Machine-learning estimates, not calculations

- bixbyite Y2O3, substitutional Zr on the Y sublattice beside Mo replacing an Y atom: ML-predicted HSE06 pair binding energy at total charge +3 -0.27 eV
- diamond cubic Si in Fd-3m, Au on Si's site next to Au on Si's site: surrogate HSE06 binding energy for E_F pinned at the valence band's top 1.26 eV
- 4H-SiC, Sr on the Si sublattice with the P-on-Si substitution as its nearest neighbour: estimated HSE06 equilibrium binding energy at mid-gap 1.05 eV
- rhombohedral perovskite LaAlO3, Sr in place of one Al atom beside Fe at an Al site: surrogate HSE06 defect-pair binding energy for Fe_Al(+1) + Sr_Al(0) → Fe_Al–Sr_Al(+1) 0.51 eV
- hexagonal GaN, nearest-neighbor pair of Sr replacing a Ga atom and As at a N site: surrogate HSE06 complex binding energy for total charge +4 1.42 eV
- zinc-blende GaAs in F-43m, one Co atom in an interstitial position immediately neighbouring one F atom in place of a host As atom: ML-estimated HSE06 binding energy for all-neutral constituents 0.79 eV
- InGaZnO4 in P2/m, Na on Zn's site next to interstitial Cr, an ordered alloy: estimated HSE06 binding energy (positive if they attract) (Na_Zn(0) + Cr_i(+3) → Na_Zn–Cr_i(+3)) 1.54 eV
- alpha-quartz SiO2 in P3221, Li atom at an interstitial site beside C in place of one Si atom: surrogate HSE06 reaction energy gain for C_Si(0) + Li_i(-1) + e⁻ → C_Si–Li_i(-2) 2.4 eV